Surrogate-model predictions

* cubic BN, C_N substitutional defect paired with F at an interstitial site at nearest-neighbour distance: surrogate HSE06 (remark: shallow levels aren't counted) 0/-2 level relative to the VBM 3.05 eV
* rock-salt MgO, B occupying one Mg site directly beside interstitial K: ML-estimated HSE06 (remark: shallow levels aren't counted) transition level above valence band (+2/+1) 5.22 eV
* β-Si3N4, 1NN complex of Mg substituting for Si with the Zr-on-Si substitution: surrogate HSE06 (remark: shallow levels aren't counted) -1/-2 thermodynamic level (from VBM) 1.52 eV
* α-quartz SiO2, complex of a B atom occupying a Si site and interstitial Cu: surrogate HSE06 (remark: shallow levels aren't counted) ε(+1/0) − E_V 2.74 eV
* wurtzite GaN in P63mc, single Ni atom replacing Ga immediately neighbouring a single C atom replacing Ga: ML-estimated HSE06 (remark: shallow levels aren't counted) energy of the +1/0 transition above the valence band top 0.87 eV
* polar orthorhombic HfO2, Y on Hf's site next to interstitial N: estimated HSE06 (remark: shallow levels aren't counted) E(+1/0) − E_VBM 2.08 eV
* bixbyite In2O3, Se on O's site next to interstitial O: estimated HSE06 (remark: shallow levels aren't counted) 0/-2 ionization level above the VBM 2.53 eV
* 4H-SiC, Y on Si's site next to interstitial H: ML-estimated HSE06 (remark: shallow levels aren't counted) ε(0/-2) referenced to the valence band edge 2.72 eV
* hafnon (HfSiO4), Mn substituting for Hf paired with substitutional Nb on the Hf sublattice: estimated HSE06 (remark: shallow levels aren't counted) location of ε(+1/0) above the valence band edge 2.15 eV
* alpha-Al2O3 in R-3c, extra Cr atom between lattice sites next to an extra Li atom between lattice sites: ML-predicted HSE06 (remark: shallow levels aren't counted) 0/-1 level, VBM-referenced 7.65 eV
* zinc-blende ZnTe, nearest-neighbor pair of yttrium in place of one zinc atom and substitutional manganese on the zinc sublattice: ML-HSE06 (remark: shallow levels aren't counted) +1/0 thermodynamic level (from VBM) 1.1 eV
* monoclinic ZrO2 in P21/c, Ge substituting for Zr adjacent to a single In atom replacing Zr: ML-HSE06 (remark: shallow levels aren't counted) 0/-1 level relative to the VBM 0.86 eV
* anatase (TiO2), complex of the Ta_Ti substitutional defect and the S-on-O substitution at nearest-neighbour separation: surrogate HSE06 (remark: shallow levels aren't counted) position of the +3/+1 level above the VBM 2.09 eV
* cubic Y2O3 in Ia-3, one Cu atom in place of a host Y atom and an interstitial Li atom on neighbouring sites: estimated HSE06 (remark: shallow levels aren't counted) ε(0/-1) − E_V 2.23 eV
* silicon, Na_i-Si_i complex: ML-HSE06 (remark: shallow levels aren't counted) transition level above valence band (+3/+1) 0.16 eV
* rutile GeO2, Cd on Ge's site next to Zr on Ge's site: ML-estimated HSE06 (remark: shallow levels aren't counted) location of ε(+1/0) above the valence band edge 0.16 eV
* wurtzite AlN, Fe_Al-Hf_Al complex: ML-HSE06 (remark: shallow levels aren't counted) transition level above valence band (0/-1) 5.11 eV
* rutile SnO2 in P42/mnm, 1NN complex of the Si-on-O substitution with S on the O sublattice: ML-predicted HSE06 (remark: shallow levels aren't counted) location of ε(+4/+2) above the valence band edge 1.42 eV
* zinc-blende GaP, nearest-neighbour configuration of Cr at an interstitial site and a single K atom replacing Ga: ML-estimated HSE06 (remark: shallow levels aren't counted) E(-1/-2) − E_VBM 2.18 eV
* monoclinic Ga2O3, first-neighbour pair formed by the Cd_Ga substitutional defect and substitutional Sr on the Ga site: ML-estimated HSE06 (remark: shallow levels aren't counted) transition level for -1/-2 relative to the VBM 1.54 eV
* HfZrO4 in Pc, aluminum at a hafnium site next to an extra, interstitial potassium atom, an ordered alloy: estimated HSE06 (remark: shallow levels aren't counted) E(+1/0) − E_VBM 0.79 eV
* zinc-blende SiGe, S substituting for Ge and the Ga_Si substitutional defect on neighbouring sites, an ordered alloy: surrogate HSE06 (remark: shallow levels aren't counted) 0/-1 ionization level above the VBM 1.05 eV
* wurtzite ZnO in P63mc, extra Na atom between lattice sites as a nearest neighbour of an interstitial H atom: estimated HSE06 (remark: shallow levels aren't counted) E(+2/0) − E_VBM 2.52 eV
* bulk 2H-WSe2, N at a Se site next to Sc on the W site: ML-HSE06 (remark: shallow levels aren't counted) transition level above valence band (-2/-3) 1.28 eV
* InGaZnO4 in P2/m, Be at a site normally held by Ga in the first coordination shell of the La_In substitutional defect, an ordered alloy: ML-estimated HSE06 (remark: shallow levels aren't counted) transition level for +1/0 relative to the VBM 0.48 eV
* CuAu-type InGaAs2, As vacancy next to Hf at a site normally held by Ga, an ordered alloy: ML-predicted HSE06 (remark: shallow levels aren't counted) E(+2/+1) − E_VBM 0.42 eV
* litharge-type SnO, C on Sn's site next to K on Sn's site: surrogate HSE06 (remark: shallow levels aren't counted) ε(+1/-1) referenced to the valence band edge 0.45 eV
* C-type Sc2O3, W_Sc-F_i pair: ML-HSE06 (remark: shallow levels aren't counted) 0/-1 thermodynamic level (from VBM) 4.9 eV
* hexagonal La2O3, first-neighbour pair formed by Ti occupying one La site and a single Na interstitial: ML-predicted HSE06 (remark: shallow levels aren't counted) thermodynamic 0/-1 level above the valence band 5.18 eV